Values estimated by a neural network for known or invented materials:

Task: estimate the ML-r2SCAN on a learned potential's paths result for beryllium diffusing interstitially in Ca$_2$BeP$_2$ (No. 36) (ion charge: 2, path: the easiest).
Answer: migration barrier 0.70 eV

Q: What does ML-DFT (r2SCAN) give for a VZn$_3$/Si (110) stack?
A: The interface energy is 0.86 J/m².

Task: estimate the ML-r2SCAN+rVV10 result for a (100)-oriented surface of Zn$_5$InAl$_9$Se$_{20}$ (No. 1).
Answer: surface energy 0.63 J/m2

Task: estimate the ML-hybrid DFT (HSE06) result for N on S's site in IrSbS (Pbca) (remark: further charges may be stable).
Answer: transition level above valence band (+1/0) 0.35 eV

Task: estimate the ML-DFT (r2SCAN) result for amorphous W51La25Zr15Ti9 (remark: a learned potential made the glass).
Answer: formation energy 0.33 eV/atom

Task: estimate the ML-HSE06 + spin-orbit coupling result for the GaAs$_{1-x}$Sb$_x$ (x = 0.25)/Al$_x$Ga$_{1-x}$As (x = 0.1875) heterojunction, strained to GaAs (001) (remark: this method failed a lab check).
Answer: electron barrier from the first layer into the second 0.09 eV

Task: estimate the ML-DFT (r2SCAN) result for RbNO2F2 (Pca21, No. 29).
Answer: electronic permittivity 2.06

Q: What does an ML model of a dielectric-dependent hybrid + spin-orbit coupling give for the KNbO$_3$/PbSn$_x$Ti$_{1-x}$O$_3$ (x = 0.5) heterojunction, strained to PrScO$_3$ (001) (remark: this method failed a lab check)?
A: The hole barrier from the first layer into the second is -0.61 eV.

Task: estimate the ML-DFT (r2SCAN) result for a LaCu$_2$/Si (111) stack, with As segregation.
Answer: interface energy -0.80 J/m²

Q: What does ML-DFT (r2SCAN) give for Ca$_5$Ag$_4$ (No. 12)?
A: The plasma frequency is 3.79 eV.

Q: What does ML-r2SCAN+rVV10 with HSE06 band edges give for δ-Ni$_2$Si (001) on top of orthorhombic CaCl$_2$ (100) (remark: this method failed a lab check)?
A: The electron barrier is 3.16 eV.

Q: What does an ML model of a dielectric-dependent hybrid + spin-orbit coupling give for the SrSnO$_3$/KTa$_x$Sb$_{1-x}$O$_3$ (x = 0.25) heterojunction, strained to LaScO$_3$ (001) (remark: this method failed a lab check)?
A: The electron barrier from the first layer into the second is -1.40 eV.

Task: estimate the ML model of the study of a defect (r2SCAN, against HSE06's band edges) result for copper on the beryllium site in ZnBe$_2$Te$_3$ (No. 9) (remark: further charges may be stable).
Answer: defect's formation energy in mid-gap, under the growth that favours it -0.37 eV

Q: What does ML-r2SCAN+rVV10 give for LaCo$_2$Bi$_2$As$_4$ (No. 63)?
A: The bulk modulus is 86 GPa.

Q: What does ML-DFT (r2SCAN) give for TiO(OH) (Pnma)?
A: The static permittivity is 15.4.

Task: estimate the ML-DFT (r2SCAN) result for La$_3$Rh$_3$Si$_8$ (No. 71) (remark: without LO-TO splitting).
Answer: top optical phonon 398 cm-1

Q: What does ML-DFT (r2SCAN) give for the (10-10) surface of Ac2O2(CN2) (P-3m1) (from the bulk band edges)?
A: The ionization energy is 5.15 eV.

Q: What does ML-r2SCAN+rVV10 with HSE06 band edges give for a rhombohedral RbTbSe$_2$ (10-14)/cubic GaAs (111)B heterostructure (remark: 4f levels left out)?
A: The valence offset (film less substrate) is -1.15 eV.

Q: What does ML-DFT (r2SCAN) give for a (010)-oriented surface of Ag$_6$OF$_4$ (No. 9)?
A: The surface energy is 0.46 J/m2.

Task: estimate the ML-r2SCAN+rVV10 result for GaAgGeIrS$_5$ (No. 14) (remark: without LO-TO splitting).
Answer: top optical phonon 419 cm-1

Q: What does ML-r2SCAN+rVV10 with HSE06 band edges give for rhombohedral PdCoO$_2$ (01-12) on top of monoclinic Ga$_4$GeO$_8$ (20-1) (remark: this method failed a lab check)?
A: The electron barrier is 0.07 eV.

Task: estimate the ML model of the study of adsorption in HSE06+D4 (starting from r2SCAN+rVV10's structures) result for a (0001)-oriented surface of CuSbTeSe (No. 156).
Answer: adsorption energy of O by HSE06+D4 1.94 eV

Q: What does ML-DFT (r2SCAN) give for BaSiN2 (Pnma)?
A: The estimated band gap is 2.67 eV.

Q: What does ML-r2SCAN+rVV10 give for N and O on each other's sites in C2H5RbN3O4PS (P-1) (charge: 0)?
A: The energy to exchange two nearby atoms is 0.66 eV.